Output of a DFT surrogate for materials that may not exist

ML-RPBE gives the (0001) surface of Ir2Al5 in P63/mmc an adsorption energy of CO by RPBE of -0.68 eV.